* Er<sub>2</sub>Rh<sub>3</sub>Ge (erbium rhodium germanide) (R-3m), (11-26) surface plane: ML-DFT-r2SCAN E<sub>vac</sub> − E<sub>F</sub> 3.7 eV
* In<sub>3</sub>Co intermetallic (Pmmm): ML-r2SCAN+rVV10 E<sub>f</sub> 0.1 eV atom⁻¹